# Surrogate-model predictions for known or invented materials (not simulated directly)

compound, symmetry, case, method, remark, result
Sr2BeAs, "Amm2, No. 38", -, ML-r²SCAN+rVV10, -, visible transmittance T_vis at a film thickness of 10 nm 52.2 %
NiAt2, "I-42d, No. 122", -, ML-HSE06 hybrid DFT, -, predicted minimum direct band gap 2.02 eV
MoF5, "C2/c, No. 15", -, ML-r²SCAN+U+rVV10, -, predicted hydrostatic deformation potential of the lowest direct gap (dE/d ln V) 0.26 eV
TiMnGe, "P-62m, No. 189", -, ML-r2SCAN meta-GGA, -, ε_2 at 2 eV excluding the intraband (Drude) term 21.4
Na2TiO3, "Pca21, No. 29", -, ML-r²SCAN+rVV10, -, vib. free energy (200 K) 50.7 meV atom⁻¹
Al2GeO5, I41/amd, -, ML-r2SCAN meta-GGA, -, r2SCAN-calculated gap in the absence of spin-orbit effects 4.57 eV
CsRbAgCl3, P21, -, ML-r²SCAN + spin-orbit coupling, -, energy separation of the spin-split conduction bands 0.1 meV
a-(CaO)0.61(SiO2)0.39, -, -, ML-r²SCAN with HSE06's shift, a learned potential made the glass; this method failed a lab check, index of refraction at 633 nm 1.685
BeVGaMo7, Amm2, -, ML-r2SCAN meta-GGA, -, ε_2 at 1.5 eV excluding the intraband (Drude) term 39.9
BiSbTe, Pnma, at 300 K, ML-r²SCAN+rVV10, -, frequency ω at which the normalized cumulative κ_L reaches 50% 33.2 cm⁻¹
BaMnFeP2, I-4m2, -, ML-r2SCAN meta-GGA, -, second-order elastic constant C66 48.1 GPa
YGe3(001) on a rhombohedral PdSe(0001) substrate, -, -, ML-r²SCAN+rVV10, -, CPD -1.27 eV